Rough figures, taken from calculations and perturbed at random

approximate HSE06 predicts that Li on Ga's site next to Sn on Ga's site in beta-Ga2O3 (space group C2/m) has a transition level above valence band (+2/+1) of 0.58 eV. approximate HSE06 gives interstitial N in monoclinic HfO2 (space group P21/c) (remark: N_i can rearrange into a lower defect) a transition level above valence band (+2/+1) of 1.59 eV.